Predictions of a model fitted to DFT for real and hypothetical materials (not simulated directly).

Calculations on C16H12CuN8 (P-1, No. 2) with ML-r2SCAN+rVV10 and HSE06 yield an ε_s of 3.68.

With ML-r2SCAN+rVV10, we obtain for Si0.69Ge0.31O2 glass (remark: a learned potential made the glass) a material density of 2.67 g cm⁻³.